Predictions of a model fitted to DFT for possibly hypothetical materials (not first-principles results).

We ran ML-r2SCAN meta-GGA on Rb2KCa2H7 [I4/mmm, No. 139] and found that its electron mass (in the ab plane) is 0.6 m_e.
We ran ML-r2SCAN meta-GGA on Ba2EuB6S12 [R-3, No. 148] and found that its electron mass (in the ab plane) is 1.4 m_e.